Estimates from a network trained on simulations for known or invented materials (not calculations).

With ML-r2SCAN meta-GGA, we obtain for neutral V_Mn in Sn2Pd3Mn [Cmmm] (Mn-rich conditions) a formation energy of 0.5 eV.
With ML-r²SCAN+rVV10, we obtain for amorphous 74.3SiO2·9.3Na2O·16.4SnO2 (remark: a learned potential made the glass) a density of 2.9 g/cm³.